Q: What does ML-r²SCAN+rVV10 give for BaSeS3 (space group Pnma)?
A: The widest phonon gap is 75 cm-1.

Q: What does ML-r2SCAN give for K3NaRu2O8 (space group C2/c)?
A: The widest phonon gap is 395 cm-1.

Q: What does ML-r2SCAN give for RbTaTeO6 (space group P2/c)?
A: The widest phonon gap is 57 cm-1.

Q: What does ML-r2SCAN give for CaPd (space group Cmcm)?
A: The widest phonon gap is 4 cm-1.

Q: What does ML-r2SCAN give for Mg2ZrRh3 (space group P4/mmm)?
A: The widest phonon gap is 18 cm-1.

Q: What does ML-r2SCAN give for C12H6N4O2S (space group P4/mnc)?
A: The widest phonon gap is 1323 cm-1.

Q: What does ML-r2SCAN give for Ca2ScAsO6 (space group Fmm2)?
A: The widest phonon gap is 49 cm-1.

Q: What does ML-r2SCAN give for Ba2TbRuO6 (space group P21/c)?
A: The widest phonon gap is 111 cm-1.